TiSr2BaO5 (Immm) was studied in ML-r2SCAN, where its εs equals 45.0.
Within ML-r2SCAN, LaGaP2O8 (C2/c) is found to have an εs of 11.2.
NaHoS2 (P3m1) was studied in ML-r2SCANh, where its εs equals 11.5.
NaLiTiSi4O11 (P-1) was studied in ML-r2SCAN, where its εs equals 8.6.